Output of a DFT surrogate for real and hypothetical materials

According to ML-r2SCAN+rVV10, rhombohedral MoS2(0001) grown on cubic BaSnO3(100), lattice match 2 (remark: this method failed a lab check) has a work of separation of 0.51 J/m².
According to ML-r2SCAN+rVV10, a (102)-oriented surface of ScZnHgCuTe4 (I-4) has an ionization potential of 5.27 eV.
At the ML-r2SCAN+rVV10 level, Si2Sn6P (Pbca) shows a bulk modulus of 48.9 GPa.
According to ML-r2SCAN+rVV10, K3Rb9YBiBr18 (P-1) has a formation energy of -1.88 eV per atom.
At the ML-DFT-r2SCAN level, Cu4Ce3As4O2 (I4/mmm) shows a predicted band gap of 0.00 eV.
According to ML-r2SCAN+U, MnMgTl2O6 (R3) has a predicted band gap of 1.24 eV.
According to ML-r2SCAN+rVV10 with HSE06 band edges, the interface between Cd(0001) and LaGaO3(010) (orthorhombic perovskite structure) has an electron barrier of 2.43 eV.
According to ML-r2SCAN+rVV10, Ag2Si2S5 (P1) has a bulk modulus of 40.2 GPa.